Surrogate-model predictions

* litharge-type SnO, Ag(i) with charge +2: surrogate r2SCAN migration barrier 0.55 eV
* HfO2 (Pca21), Ni_Hf-Ta_Hf pair: ML-estimated HSE06 (remark: shallow levels aren't counted) -4/-5 thermodynamic level (from VBM) 5.62 eV
* rutile SnO2, N_O-Y_Sn pair: estimated HSE06 (remark: shallow levels aren't counted) +3/+1 level relative to the VBM 1.25 eV
* monoclinic ZrO2, Na on Zr's site next to Na on Zr's site: ML-HSE06 (remark: shallow levels aren't counted) -2/-4 ionization level above the VBM 1.93 eV